# Estimates from a network trained on simulations for known or invented materials (not simulated directly)

Compound  Symmetry  Method  Elastic constant C33 [GPa]
Ho2NiIn  P4/mmm  ML-r²SCAN  101
CoMn3Nb2  #166  ML-r²SCAN  309
CN3SiTi8  #191  ML-r²SCAN  363
AgAu5Cu2  #148  ML-r²SCAN  188